Output of a DFT surrogate for materials that may not exist (not calculations):

With ML-rev-vdW-DF2, we obtain for Y2Ti6Si14Sn2Ge2O3 in C2/m an estimated band gap of 0.0 eV.